Source of all values: a machine-learned model estimating the named method's output, not calculations or measurements. Some random noise has been added.

The ML-r2SCAN+rVV10 result for the work of separation of the copper (111)/ruthenium dioxide (110) stack with O at a coverage of 2/3 ML between the layers (remark: this method has passed no lab check, and failed one on pairs that react) is about 2.1 J m-2.
The short answer is that the ML-r2SCAN meta-GGA interfacial work of separation (both surfaces relaxed, impurity retained by the one that binds it more strongly) for nickel monoaluminide (110) on zirconium carbide (001) with 7.5 atoms/nm² of Mn between them (remark: not checked against measurements) is 2.8 J m-2.
What does ML-r2SCAN meta-GGA give for the relaxed work of separation (impurity left on the energetically preferred surface) of the gold (111)/ruthenium dioxide (101) boundary decorated with Cl at a coverage of 0.54 ML (remark: not checked against measurements)? 0.47 J m-2.
With exchange and correlation described by ML-r2SCAN meta-GGA, the interfacial work of separation (both surfaces relaxed, impurity retained by the one that binds it more strongly) for the barium (110)/B-terminated vanadium diboride (0001) junction incorporating H impurities at 1.0e15 cm⁻² (remark: not checked against measurements) is 1.67 J m-2.
